# Surrogate-model predictions for possibly hypothetical materials (not first-principles results)

When Cd2Ir2Ga (space group P4/mbm, no. 127) is calculated with ML-r²SCAN, the interband ε2 (0.75 eV) is 8.1. We ran ML-r²SCAN on La2Ti2Al9CoCu8 (space group Amm2, no. 38) and found that its interband ε2 (0.75 eV) is 49.0.